Values estimated by a neural network for known or invented materials.

ML-r2SCAN+rVV10 run on Al3ZnIn3Hg2P7S2 (P-1) finished: predicted band gap = 0.0 eV